Estimated by a model fitted to DFT

polar orthorhombic HfO2, B_Hf-Lu_Hf complex / ML-estimated HSE06 (remark: shallow levels aren't counted) / -2/-3 thermodynamic level (from VBM) 5.54 eV